Surrogate-model predictions

monoclinic HfO2, diffusing N interstitials, q = -3
functional: surrogate HSE06
energy barrier for diffusion (excluding formation): 2.28 eV

4H-SiC, complex of a substitutional gold impurity at the carbon site and the vanadium interstitial
functional: surrogate HSE06 hybrid DFT
E_bind (positive if bound) for Au_{C}⁰ + vanadium_{i}²⁺ ⇌ (Au_{C}-vanadium_{i})²⁺: 1.99 eV